Surrogate-model predictions

At the ML-estimated hybrid DFT (HSE06) level, an I–La defect pair (I_O–La_Hf) in monoclinic HfO2 (No. 14) shows a binding energy (positive if they attract) (I_O(+1) + La_Hf(-1) → I_O–La_Hf(0)) of 0.78 eV.
At the ML-estimated hybrid DFT (HSE06) level, an Au–vacancy defect pair (Au_C–V_C) in 4H-SiC (No. 186) shows a binding energy (positive if they attract) (between neutral defects) of 3.19 eV.
According to ML-predicted hybrid DFT (HSE06), an As–Sb defect pair (As_Zr–Sb_Zr) in m-ZrO2 has a binding energy (positive if they attract) (between neutral defects) of 1.4 eV.
According to ML-predicted hybrid DFT (HSE06), a Sr–Y defect pair (Sr_Ga–Y_Ga) in hexagonal GaN (remark: shallow levels aren't counted) has a transition level above valence band (+1/0) of 0.31 eV.
According to surrogate hybrid DFT (HSE06), Si on Ti's site next to a vacancy of Ti in anatase TiO2 (I41/amd) has a binding energy (positive if they attract) (between neutral defects) of 0.56 eV.
At the surrogate hybrid DFT (HSE06) level, an Y–Na defect pair (Y_Si–Na_i) in sinoite (Si2N2O) shows a binding energy (positive if they attract) (between neutral defects) of 5.77 eV.
According to ML-estimated hybrid DFT (HSE06), a Fe–N defect pair (Fe_Al–N_i) in w-AlN (remark: shallow levels aren't counted) has a transition level above valence band (+2/+1) of 0.51 eV.
According to ML-estimated hybrid DFT (HSE06), a Sb–Al defect pair (Sb_Al–Al_i) in rhombohedral perovskite LaAlO3 (remark: shallow levels aren't counted) has a transition level above valence band (+5/+3) of 2.97 eV.
According to ML-estimated hybrid DFT (HSE06), a Mn–Li defect pair (Mn_In–Li_i) in bixbyite In2O3 has a binding energy (positive if they attract) (Mn_In(0) + Li_i(+1) → Mn_In–Li_i(+1)) of 0.15 eV.
According to ML-predicted hybrid DFT (HSE06), a Ge–Si defect pair (Ge_Cu–Si_Cu) in cuprite Cu2O has a binding energy (positive if they attract) (Ge_Cu(0) + Si_Cu(0) → Ge_Cu–Si_Cu(0)) of 0.61 eV.
According to ML-estimated hybrid DFT (HSE06), C on O's site next to Ge on Y's site in cubic Y2O3 (Ia-3) (remark: shallow levels aren't counted) has a transition level below conduction band (+5/+3) of 3.48 eV.
According to estimated hybrid DFT (HSE06), a C–Na defect pair (C_O–Na_i) in HfSiO4 (No. 141) has a binding energy (positive if they attract) (between neutral defects) of 4.4 eV.